TbPdGe (Pnma) was studied in ML-r2SCAN meta-GGA, where its universal anisotropy index A^U equals 0.246.

Al5Ir6Ac (Cmmm) was studied in ML-r2SCAN meta-GGA, where its universal anisotropy index A^U equals 0.222.

Within ML-r2SCAN meta-GGA, Mg3CuSr3 (Imm2) is found to have a universal anisotropy index A^U of 1.00.

Within ML-r2SCAN meta-GGA, Sn6Rh7Al4 (Im-3m) is found to have a universal anisotropy index A^U of 0.108.